Q: What does ML-r²SCAN give for tetragonal BaY3CoTe6Se4 (I4/m)?
A: The E_f is -1.3 eV/atom.

Task: estimate the ML-r²SCAN result for monoclinic Ca4Ni3O10 (C2/m).
Answer: E_f -2.0 eV/atom

Task: estimate the ML-r²SCAN result for tetragonal Sm6LuCo17B8 (I4/mmm).
Answer: E_f -0.3 eV/atom

Q: What does ML-r²SCAN+rVV10 give for YNiSb2 (P4/nmm)?
A: The E_f is -0.7 eV/atom.

Task: estimate the ML-r²SCAN result for cubic TaCo6Be (Fm-3m).
Answer: E_f 0.0 eV/atom

Task: estimate the ML-HSE06+D3 result for tetragonal mercury thiogallate (HgGa2S4) (I-4).
Answer: E_f -0.6 eV/atom

Task: estimate the ML-r²SCAN result for orthorhombic AgAlTi2O6 (Immm).
Answer: E_f -2.8 eV/atom

Q: What does ML-r²SCAN give for tetragonal Ca4Pt2Si (P4/mmm)?
A: The E_f is -0.7 eV/atom.